Compound & Symmetry & System & Method & Remark & Result \\
\hline
Co14NiPd & Amm2, no. 38 & - & ML-r²SCAN & - & √⟨v_F²⟩ 4.42 ×10⁵ m/s \\
Ho8RhPt5 & I-4, no. 82 & - & ML-r²SCAN & - & formation energy per atom including spin-orbit coupling -1.16 eV atom⁻¹ \\
Cs3TlW2S8 & P-3m1 & - & ML-HSE06 & - & estimated direct band gap 2.77 eV \\
Mg2Pd5O & Pbam & - & ML-r²SCAN & - & volume 14.0 Å³ per atom \\
Ca3Lu2P4 & Pnnm, no. 58 & V_Lu center, defect formation energy minimized over growth conditions & ML-r2SCAN+rVV10 with HSE06 band edges & further charges may be stable & defect formation energy at the valence band maximum (q = +2) 2.43 eV \\
P6/mmm YGa2(0001)/Fm-3m Al(111) & - & - & ML-r2SCAN+rVV10 & - & minimum distance across the interface d_min 2.88 Å \\
InAl4As5 & Imm2, no. 44 & Mg_In center & ML-r2SCAN+rVV10 with HSE06 band edges & further charges may be stable & Ec − ε(0/-1) 2.03 eV \\
CaMnOS & Cmc21, no. 36 & - & ML-r²SCAN & - & Poisson ratio 0.295 \\
KTbSe2 & R-3m, no. 166 & at T = 300 K & ML-r2SCAN+rVV10 & - & cutoff frequency for 50% of the phonon heat transport 60.4 cm-1 \\
K3As & Fm-3m, no. 225 & - & ML-HSE06 & - & refractive index n 2.44 \\
Cu2CdO4 & Fd-3m, no. 227 & at T = 300 K & ML-r2SCAN+U & - & constant-volume heat capacity 2.91 MJ/(m³ K) \\
LiCrS2 & R-3m, no. 166 & - & ML-r²SCAN & - & Debye temperature θD from the average phonon frequency 479 K \\
Sr3GaRhO6 & R-3c, no. 167 & - & ML-r²SCAN & - & ZPE 55.7 meV/atom \\
Co3Al2Ge4 & P-3m1 & - & ML-r²SCAN & probably metallic, and in good metals electrons carry most of the heat & κ_min 1.17 W m⁻¹ K⁻¹ \\
WAu14In & Amm2, no. 38 & - & ML-r²SCAN & - & √⟨v_F²⟩ 6.11 ×10⁵ m/s \\
NbFePt6 & P4/mmm, no. 123 & - & ML-r²SCAN & - & bare intraband plasma frequency ħω_p 2.60 eV \\